compound  space group  case  theory  result
ScAlIn2P2S8  C2/c, No. 15  at 300 kelvin  ML-r2SCAN+rVV10  phonon thermal conductivity of the isotopically pure crystal 0.99 W/m-K
CoInO3  R3c, No. 161  temperature: 300  ML-r2SCAN meta-GGA  direction-averaged phonon thermal conductivity of the isotopically pure crystal at 300 K from the Boltzmann transport equation with r2SCAN 18.1 W/m-K
Ba2CaZnO4  C2/m, No. 12  -  ML-r2SCAN meta-GGA  direction-averaged phonon thermal conductivity of the isotopically pure crystal at 300 K from the Boltzmann transport equation with r2SCAN 2.60 W/m-K
MnH14C10O7  P21/c, No. 14  temperature: 300  ML-r2SCAN meta-GGA  direction-averaged phonon thermal conductivity of the isotopically pure crystal at 300 K from the Boltzmann transport equation with r2SCAN 1.47 W/m-K
NaSn2As3  Cmc21, No. 36  at 300 kelvin  ML-r2SCAN meta-GGA  phonon thermal conductivity of the isotopically pure crystal 1.96 W/m-K
K3Ba7ZnBr19  Pbcn, No. 60  -  ML-r2SCAN meta-GGA  direction-averaged phonon thermal conductivity of the isotopically pure crystal at 300 K from the Boltzmann transport equation with r2SCAN 0.33 W/m-K
GdFe7TePt6O27  Cmc21, No. 36  at 300 kelvin  ML-r2SCAN+U  phonon thermal conductivity of the isotopically pure crystal 9.3 W/m-K
ZnMn2SeS2  Cmc21  -  ML-r2SCAN+rVV10  direction-averaged phonon thermal conductivity of the isotopically pure crystal at 300 K from the Boltzmann transport equation with r2SCAN 9.5 W/m-K
NiZrWO6  P42nm  at 300 K  ML-r2SCAN+U  phonon thermal conductivity of the isotopically pure crystal 4.8 W/m-K
GaAl5Sb6  P31m, No. 157  -  ML-r2SCAN meta-GGA  direction-averaged phonon thermal conductivity of the isotopically pure crystal at 300 K from the Boltzmann transport equation with r2SCAN 39 W/m-K
Mg2BeZn2Te5  I-4m2, No. 119  -  ML-r2SCAN meta-GGA  direction-averaged phonon thermal conductivity of the isotopically pure crystal at 300 K from the Boltzmann transport equation with r2SCAN 11.4 W/m-K
PbBi2Te4  P1, No. 1  -  ML-r2SCAN meta-GGA  direction-averaged phonon thermal conductivity of the isotopically pure crystal at 300 K from the Boltzmann transport equation with r2SCAN 0.70 W/m-K
Ga3ScO4Cl4  Pmm2, No. 25  -  ML-r2SCAN meta-GGA  direction-averaged phonon thermal conductivity of the isotopically pure crystal at 300 K from the Boltzmann transport equation with r2SCAN 7.4 W/m-K
Fr2MgTe2  Ibam, No. 72  temperature: 300  ML-r2SCAN+rVV10  direction-averaged phonon thermal conductivity of the isotopically pure crystal at 300 K from the Boltzmann transport equation with r2SCAN 0.58 W/m-K
Sr3AsN  Pm-3m, No. 221  at 300 kelvin  ML-r2SCAN+rVV10  phonon thermal conductivity of the isotopically pure crystal 2.18 W/m-K
YAlBi3BSeO12  P-1, No. 2  at 300 kelvin  ML-r2SCAN meta-GGA  phonon thermal conductivity of the isotopically pure crystal 2.01 W/m-K
BaBr2·H2O  Pnma  at 300 K  ML-r2SCAN meta-GGA  phonon thermal conductivity of the isotopically pure crystal 0.85 W/m-K
Cd5TePo4  I-4, No. 82  temperature: 300  ML-r2SCAN meta-GGA  direction-averaged phonon thermal conductivity of the isotopically pure crystal at 300 K from the Boltzmann transport equation with r2SCAN 2.17 W/m-K
FeSe2O5  Pbcn, No. 60  at 300 kelvin  ML-r2SCAN+U  phonon thermal conductivity of the isotopically pure crystal 2.17 W/m-K
defect chalcopyrite ZnIn2Te4  -  at 300 kelvin  ML-r2SCAN+rVV10  phonon thermal conductivity of the isotopically pure crystal 3.8 W/m-K
Zr3PdO6  R-3  at 300 K  ML-r2SCAN meta-GGA  phonon thermal conductivity of the isotopically pure crystal 5.8 W/m-K
HgGa2S4  I-4, No. 82  at 300 kelvin  ML-r2SCAN meta-GGA  phonon thermal conductivity of the isotopically pure crystal 2.52 W/m-K
Ba3P4  Fdd2, No. 43  at 300 kelvin  ML-r2SCAN+rVV10  phonon thermal conductivity of the isotopically pure crystal 1.58 W/m-K
LaBr3  P63/m, No. 176  at 300 kelvin  ML-r2SCAN+rVV10  phonon thermal conductivity of the isotopically pure crystal 1.82 W/m-K
BaTe2  I4/mcm, No. 140  at 300 kelvin  ML-r2SCAN+rVV10  phonon thermal conductivity of the isotopically pure crystal 1.63 W/m-K
NaAl2PS2  Cmc21, No. 36  -  ML-r2SCAN meta-GGA  direction-averaged phonon thermal conductivity of the isotopically pure crystal at 300 K from the Boltzmann transport equation with r2SCAN 7.4 W/m-K
Ca2YbSbO6  P21/c, No. 14  at 300 kelvin  ML-r2SCAN meta-GGA  phonon thermal conductivity of the isotopically pure crystal 4.5 W/m-K
Al3InGa4P8  P3m1, No. 156  at 300 kelvin  ML-r2SCAN meta-GGA  phonon thermal conductivity of the isotopically pure crystal 41 W/m-K
Cr2WO6  P-31m, No. 162  at 300 kelvin  ML-r2SCAN+U  phonon thermal conductivity of the isotopically pure crystal 31.2 W/m-K
Li2Cd3AgTe3I3  P3m1, No. 156  -  ML-r2SCAN meta-GGA  direction-averaged phonon thermal conductivity of the isotopically pure crystal at 300 K from the Boltzmann transport equation with r2SCAN 1.09 W/m-K
La2O2Te  I4/mmm, No. 139  at 300 kelvin  ML-r2SCAN meta-GGA  phonon thermal conductivity of the isotopically pure crystal 7.3 W/m-K
Li3SnSb3Te7  R3, No. 146  -  ML-r2SCAN+rVV10  direction-averaged phonon thermal conductivity of the isotopically pure crystal at 300 K from the Boltzmann transport equation with r2SCAN 0.73 W/m-K